Approximate values from a learned model for possibly hypothetical materials:

| compound | symmetry | system | functional | remark | result |
|---|---|---|---|---|---|
| Mn2FeRh4Sn | Pmmn, orthorhombic | paired Rh-on-Fe and Fe-on-Rh antisites, charge: 0 | ML-r²SCAN | - | formation energy of a pair of neighbouring anti-site defects 0.5 eV |
| titanium monoxide(10-10) slab | P6_3cm, hexagonal | - | ML-r²SCAN | - | E_surf 1.8 J/m2 |
| Zr5Al3 | P63/mcm | Zr and Al on each other's sites, charge: 0 | ML-r²SCAN | - | formation energy of a pair of neighbouring anti-site defects 1.8 eV |
| ZrFeBi | F-43m | - | ML-r²SCAN | - | hole effective mass mh* 1.2 mₑ |
| Zn(0001)/C(0001) (graphite type) stack | - | - | ML-r2SCAN+rVV10 | this method failed a lab check | work of separation (WoS) 0.4 J/m2 |
| IST | Immm, orthorhombic | - | ML-HSE | - | predicted Eg 0.0 eV |
| CuFeO3 | Cmmm, orthorhombic | - | ML-r2SCAN+U | - | bare plasma frequency ωpl 1.1 eV |
| Ba2ZnCoO2Te2 | P3m1, trigonal | - | ML-r2SCAN+rVV10 | - | hole effective mass mh* 2.6 mₑ |
| Na3Sc3Mn3Al8Fe7 | R-3m, rhombohedral | - | ML-r²SCAN | - | bulk elastic modulus 52 GPa |
| MgCuP | P6_3mc, hexagonal | - | ML-r2SCAN+rVV10 | - | bulk elastic modulus 100 GPa |
| Hf2Ni2GaAs | I-42d | (111) surface | ML-r²SCAN | - | E_surf 2.1 J/m2 |
| hexagonal MoTe2(0001) with an orthorhombic Ag5SbS4(110) overlayer | - | - | ML-r2SCAN+rVV10 with HSE06 band edges | - | valence band lineup (Ag5SbS4 measured from MoTe2) -0.6 eV |
| CsSbO3 | P-31c | - | ML-r2SCAN+rVV10 | - | hole effective mass mh* 6 mₑ |
| calcium metasilicate | C2/c, monoclinic | F at the O position | ML-HSE | further charges may be stable | (+1/0) defect level above the top of the valence band 5.1 eV |
| niobium | - | isolated Sr impurity | ML-r²SCAN | - | E_sol relative to the pure solute element 3.4 eV |
| Li3Mg2SbS6 | C2/m, monoclinic | paired Sb-on-Mg and Mg-on-Sb antisites, charge: 0 | ML-r2SCAN+rVV10 | - | formation energy of a pair of neighbouring anti-site defects 1.3 eV |
| CsGaS2 | P2_1, monoclinic | - | ML-r2SCAN+rVV10 | - | formation energy per atom -1.2 eV per atom |
| Na2NpS3 | P-6m2, hexagonal | - | ML-r²SCAN | - | modulus of rigidity 23 GPa |
| melt-quenched amorphous Ge10Se37Te53 | - | - | ML-r2SCAN+rVV10 | a learned potential made the glass | E-modulus 17 GPa |
| P6/mmm ThNi2(10-10) on R-3c Ga2O3(01-12) | - | - | ML-r2SCAN+rVV10 with HSE06 band edges | this method failed a lab check | electron barrier height 0.6 eV |
| NaHgBr3 | P-1, triclinic | - | ML-r2SCAN+rVV10 | - | modulus of rigidity 6 GPa |
| Cd3ZnSe4 | P-43m | - | ML-r²SCAN | - | predicted Eg 1.2 eV |
| BaNb4O8 | I-4m2 | - | ML-r2SCAN+U | - | predicted Eg 0.0 eV |
| cuprous aluminate | P6_3/mmc, hexagonal | vanadium at the Cu position | ML-r2SCAN with HSE06 band edges | further charges may be stable | (+1/0) defect level above the top of the valence band 1.9 eV |